{"compound": "ZrO2-TiO2-Nb2O5 glass (molar ratio 62.1:24.9:13)", "method": "ML-r2SCAN+rVV10", "remark": "a learned potential made the glass", "Young's modulus E [GPa]": 122}
{"compound": "Pb(111) on a CaTiO3(100) substrate", "method": "ML-r2SCAN+rVV10", "remark": "this method failed a lab check", "interfacial work of separation [J m⁻²]": 0.48}
{"compound": "Ca2Mg(BO3)2(0001)", "space_group": "R-3m", "system": "from the bulk band edges", "method": "ML-HSE06", "ionization potential (IP) [eV]": 5.29}
{"compound": "Ni4Sb3As", "space_group": "P-6m2", "method": "ML-r2SCAN", "ΔHf [eV atom⁻¹]": -0.23}
{"compound": "RuS2(100) covered by Ge(100)", "method": "ML-r2SCAN+rVV10", "remark": "this method failed a lab check", "interfacial work of separation [J m⁻²]": 1.54}
{"compound": "Ru alloyed with La (T = 500 K)", "method": "ML-r2SCAN", "segregation free energy at grain boundaries (ΔF_seg) [eV]": -1.62}
{"compound": "La2SbN(001)", "space_group": "P4/nmm", "method": "ML-r2SCAN+rVV10", "γ_surf [J m⁻²]": 0.49}
{"compound": "GeC4ONH7Cl", "space_group": "C2/m", "system": "(110) surface, from the bulk band edges", "method": "ML-HSE06", "ionization potential (IP) [eV]": 6.36}
{"compound": "K2Pd3Se4", "space_group": "Fddd", "method": "ML-HSE06", "optical dielectric constant": 7.04}
{"compound": "C10H16ClNO", "space_group": "P2_1", "method": "ML-r2SCAN+rVV10", "predicted energy band gap [eV]": 4.28}
{"compound": "Sc15Ta8Se21S12(131)", "space_group": "C2/m", "method": "ML-RPBE", "DFT (RPBE) adsorption energy for Cl* [eV]": -1.57}
{"compound": "Rh2Si/N-terminated diamond(100)", "method": "ML-r2SCAN", "interfacial energy [J m⁻²]": 3.83}
{"compound": "Ca2Zn2(CN2)N2", "space_group": "R-3m", "method": "ML-HSE06", "remark": "without LO-TO splitting", "highest phonon wavenumber at q = 0 (without LO–TO splitting) [cm^-1]": 2238}
{"compound": "BaxPb1−xTiO3 (x = 0.5)/BaxPb1−xHfO3 (x = 0.5) heterostructure on a (001) SrTiO3 substrate", "method": "an ML model of a dielectric-dependent hybrid with spin–orbit coupling", "remark": "this method failed a lab check", "hole barrier from Ba0.5Pb0.5TiO3 into Ba0.5Pb0.5HfO3 [eV]": 0.35}
{"compound": "CaCoP", "space_group": "Pnma", "method": "ML-HSE06", "predicted energy band gap [eV]": 0.00}
{"compound": "Cu3Au(111) on a KBr(001) substrate", "method": "ML-r2SCAN+rVV10 with HSE06 band edges", "electron barrier height [eV]": 2.59}
{"compound": "Mg2Cu on O-terminated diamond(111)", "method": "ML-r2SCAN", "interfacial energy [J m⁻²]": -5.27}
{"compound": "PtMn2Ru", "space_group": "Cmcm", "system": "neutral Mn vacancy, Mn-rich", "method": "ML-r2SCAN", "defect formation energy [eV]": 2.28}
{"compound": "BaPtAl", "space_group": "R-3m", "method": "ML-r2SCAN", "shear modulus G [GPa]": 10.1}
{"compound": "Se44Pa28As15S13 glass", "method": "an ML model of a learned potential", "density [g/cm³]": 4.73}
{"compound": "CuCl(110) grown on ScAlO3(001)", "method": "ML-r2SCAN+rVV10 with HSE06 band edges", "hole barrier from CuCl into ScAlO3 [eV]": 2.44}
{"compound": "Be4Zn8CrRe2N12", "space_group": "Cm", "method": "ML-r2SCAN", "total (electronic + ionic) dielectric constant": 19.5}
{"compound": "TlBa2LaSe4(10-2)", "space_group": "P2_1", "method": "ML-r2SCAN", "ionization potential (IP) [eV]": 4.38}
{"compound": "Si2Ag5B3Te10", "space_group": "P3m1", "method": "ML-r2SCAN", "total (electronic + ionic) dielectric constant": 11.1}
{"compound": "Mn2HfCN2(001)", "space_group": "I4/mmm", "method": "ML-RPBE", "DFT (RPBE) adsorption energy for C* [eV]": 3.39}
{"compound": "Si1−xGex (x = 0.96875)/In0.125Ga0.875As0.8125Sb0.1875 heterostructure on a (001) AlAs0.875Sb0.125 substrate", "method": "ML-HSE06 with spin–orbit coupling", "remark": "this method failed a lab check", "hole barrier from Si0.03125Ge0.96875 into In0.125Ga0.875As0.8125Sb0.1875 [eV]": 0.32}
{"compound": "Sr2CdZnSe4", "space_group": "I-42m", "method": "ML-r2SCAN", "isotopically pure average lattice thermal conductivity at 300 K (r2SCAN, BTE) [W m⁻¹ K⁻¹]": 1.08}
{"compound": "amorphous In61Sn25Si14 oxide", "method": "ML-r2SCAN+rVV10", "remark": "a learned potential made the glass", "density [g/cm³]": 6.21}
{"compound": "Zn2TeSe", "space_group": "Cm", "system": "Te on Zn's site", "method": "ML-r2SCAN+rVV10 with HSE06 band edges", "remark": "further charges may be stable", "trap level Et − Ev (−1/0) [eV]": 1.39}
{"compound": "cubic Gd2Ge2O7", "system": "V_O migration, ion charge: -2, path: the easiest", "method": "ML-HSE06 on a learned potential's paths", "E_mig [eV]": 0.68}
{"compound": "InxGa1−xN (x = 0.0625)/AlxGa1−xN (x = 0.1875) heterostructure on a (10−10) GaN substrate", "method": "ML-HSE06 with spin–orbit coupling", "remark": "this method failed a lab check", "hole barrier from In0.0625Ga0.9375N into Al0.1875Ga0.8125N [eV]": 0.16}
{"compound": "CuGaO2", "space_group": "R-3m", "system": "H in an interstitial position", "method": "ML-HSE06", "remark": "further charges may be stable", "trap level Et − Ev (0/+1) [eV]": 0.68}